Estimated by a model fitted to DFT

According to ML-r2SCAN+rVV10, I-42m Cu2WS4(001) on Fm-3m RbI(100) has a work of separation W_sep of 0.23 J m⁻². According to ML-r2SCAN+rVV10, Co2FeAl(100) (Fm-3m) deposited on Hf3Te2(001) (I4/mmm) has a work of separation W_sep of 1.31 J m⁻².